Values estimated by a neural network for real and hypothetical materials.

According to ML-DFT (r2SCAN), intermetallic La$_{2}$Zn$_{26}$Ga$_{9}$Au (P$\bar{4}$m2) has an elastic constant (C13) of 60 GPa.

According to ML-DFT (r2SCAN), intermetallic Y$_{3}$Cu$_{4}$Zn$_{2}$ (C2/m) has an elastic constant (C13) of 63 GPa.

According to ML-DFT (r2SCAN), Mn$_{4}$Ca$_{2}$SeS$_{4}$O (R3) has an elastic constant (C13) of 40 GPa.

At the ML-DFT (r2SCAN) level, Rh$_{2}$SiSb (I4/mmm) shows an elastic constant (C13) of 118 GPa.

At the ML-r2SCAN+rVV10 level, the silver aluminum telluride AgAl$_{5}$Te$_{8}$ (P$\bar{4}$2m) shows an elastic constant (C13) of 23 GPa.

According to ML-DFT (r2SCAN), Sc2MgAu (P4/mmm) has an elastic constant (C13) of 61 GPa.

According to ML-DFT (r2SCAN), Zr2Ir2Ga (Immm) has an elastic constant (C13) of 135 GPa.

At the ML-DFT (r2SCAN) level, intermetallic BaMg$_{4}$Ga (C2/m) shows an elastic constant (C13) of 16 GPa.

At the ML-r2SCAN+rVV10 level, Cr$_{3}$Zr$_{3}$B$_{8}$Se$_{2}$ (R3m) shows an elastic constant (C13) of 52 GPa.

At the ML-DFT (r2SCAN) level, Rh$_{16}$SnCu$_{3}$UY$_{18}$ (Pmc2$_{1}$) shows an elastic constant (C13) of 79 GPa.

According to ML-DFT (r2SCAN), intermetallic Co$_{8}$IrPt$_{23}$ (P4/mmm) has an elastic constant (C13) of 204 GPa.

At the ML-DFT (r2SCAN) level, ordered Rb$_{2}$Ba$_{0.5}$Sr$_{1.5}$O$_{3}$ (P2$_{1}$/c) shows an elastic constant (C13) of 30 GPa.

At the ML-r2SCAN+rVV10 level, Mg$_{12}$P$_{3}$H$_{12}$N (P2$_{1}$/c) shows an elastic constant (C13) of 24 GPa.

At the ML-r2SCAN+rVV10 level, the barium titanium telluride Ba$_{2}$TiTe$_{4}$ (P2$_{1}$/m) shows an elastic constant (C13) of 20 GPa.

At the ML-r2SCAN+rVV10 level, intermetallic SrNiIr (Imma) shows an elastic constant (C13) of 97 GPa.

According to ML-DFT (r2SCAN), MoHg$_{3}$CrTl$_{3}$O$_{6}$F$_{6}$ (P$\bar{1}$) has an elastic constant (C13) of 28 GPa.

At the ML-r2SCAN+U level, Cr$_{5}$NbP$_{6}$La$_{24}$ (P1) shows an elastic constant (C13) of 26 GPa.

According to ML-DFT (r2SCAN), the bismuth gold germanide BiAu$_{2}$Ge$_{2}$ (I4/mmm) has an elastic constant (C13) of 71 GPa.

According to ML-DFT (r2SCAN), ZnCs₂P₄O₁₂ (Cc, No. 9) has an elastic constant (C13) of 20 GPa.

At the ML-DFT (r2SCAN) level, intermetallic Sc$_{3}$Os$_{2}$Cu (P4/mmm) shows an elastic constant (C13) of 95 GPa.

At the ML-DFT (r2SCAN) level, intermetallic Ba$_{2}$Ag$_{2}$Ga$_{3}$ (C2/m) shows an elastic constant (C13) of 25 GPa.

At the ML-DFT (r2SCAN) level, the sodium indium oxide Na$_{3}$InO$_{2}$ (P4$_{2}$/mnm) shows an elastic constant (C13) of 25 GPa.

At the ML-DFT (r2SCAN) level, PdLuSbO$_{6}$ (P$\bar{3}$1c) shows an elastic constant (C13) of 116 GPa.

According to ML-r2SCAN+rVV10, the magnesium nickel sulfide Mg$_{3}$NiS$_{4}$ (P4/mmm) has an elastic constant (C13) of 44 GPa.